Estimated by a model fitted to DFT

4H-SiC, complex of a titanium atom occupying a silicon site and an iron interstitial by estimated HSE06 => binding energy (positive if they attract) (Ti_Si(0) + Fe_i(0) → Ti_Si–Fe_i(0)) 0.69 eV
zinc-blende AlAs in F-43m, V_Al defect directly beside the S-on-As substitution by surrogate HSE06 => complex binding energy with E_F at the conduction band's bottom 1.73 eV
wurtzite AlN, As in place of one N atom next to Mg replacing an Al atom by estimated HSE06 (remark: shallow levels aren't counted) => transition level above valence band (+2/+1) 1.03 eV
MgO in Fm-3m, As_O-Ti_Mg pair by ML-predicted HSE06 (remark: shallow levels aren't counted) => energy of the +2/+1 transition above the valence band top 1.58 eV
monoclinic ZrO2, Ga-on-Zr substitution as a nearest neighbour of the Ga-on-O substitution by surrogate HSE06 (remark: shallow levels aren't counted) => -1/-2 level, VBM-referenced 3.57 eV
hexagonal La2O3, Ti_La-Cu_i pair by estimated HSE06 (remark: shallow levels aren't counted) => thermodynamic +1/0 level above the valence band 4.17 eV
zinc-blende GaAs in F-43m, complex of a Mn atom occupying a Ga site and a K atom at an interstitial site by surrogate HSE06 => charge-neutral pair binding energy 1.48 eV
c-In2O3, Ag_In-Cl_i pair by ML-predicted HSE06 => E_B (neutral) 2.39 eV
alpha-quartz SiO2, complex of F substituting for O and Zn substituting for Si by ML-HSE06 (remark: shallow levels aren't counted) => +1/0 thermodynamic level (from VBM) 0.62 eV
CaF2 in Fm-3m, mobile interstitial S with charge -2, fluorite-type by ML-predicted HSE06 => long-range migration barrier 1.14 eV
zinc-blende GaSb, P_Sb substitutional defect directly beside Zr substituting for Ga by estimated HSE06 => binding energy, neutral complex from neutral partners 0.15 eV
wurtzite GaN, S_N-V_Ga complex by ML-estimated HSE06 => charge-neutral pair binding energy 4.02 eV
α-Al2O3, Mg on Al's site next to interstitial K by estimated HSE06 => binding energy (positive if they attract) (Fermi level at mid-gap) 0.63 eV
β-Si3N4, Ta atom at an interstitial site with charge 0 by ML-HSE06 => migration barrier 1.13 eV
monoclinic HfO2 in P21/c, nearest-neighbor pair of interstitial O and substitutional Cd on the Hf sublattice by ML-estimated HSE06 => binding energy at E_F = mid-gap -0.35 eV
wurtzite BeO, one N atom in place of a host O atom as a nearest neighbour of Na on the Be sublattice by surrogate HSE06 => binding energy (positive if they attract) (Fermi level at the conduction band's bottom) -1.32 eV
beta-Ga2O3 in C2/m, complex of substitutional As on the O sublattice and Zr substituting for Ga by ML-HSE06 (remark: shallow levels aren't counted) => thermodynamic +1/0 level above the valence band 2.15 eV
anatase (TiO2), indium replacing a titanium atom next to a lithium interstitial by surrogate HSE06 => Fermi-level-dependent binding energy at the host's own trapped hole's level 0.06 eV
fluorite CeO2, Mn on the Ce sublattice paired with interstitial F at nearest-neighbour distance by estimated HSE06 (remark: shallow levels aren't counted) => -1/-2 thermodynamic level (from VBM) 1.95 eV
α-SnO, complex of substitutional Mg on the Sn sublattice and Sc on the Sn site by ML-estimated HSE06 (remark: shallow levels aren't counted) => +1/-1 level relative to the VBM 0.2 eV
InGaZnO4 in P2/m, Sr_Ga-Te_O pair, an ordered alloy by ML-predicted HSE06 => fixed-charge binding energy for Sr_Ga(0) + Te_O(+4) → Sr_Ga–Te_O(+4) 2.35 eV
molybdenite (MoS2) in P63/mmc, complex of a Ba_Mo substitution and Re replacing a Mo atom by ML-predicted HSE06 => fixed-charge binding energy for Ba_Mo(0) + Re_Mo(+1) → Ba_Mo–Re_Mo(+1) 0.37 eV
Y3Al5O12 in Ia-3d, Cr interstitial [+2], garnet by ML-r2SCAN => diffusion barrier 0.97 eV
HfZrO4 in Pc, +1 state of Cu_i, ordered ferroelectric by surrogate HSE06 => migration barrier 1.15 eV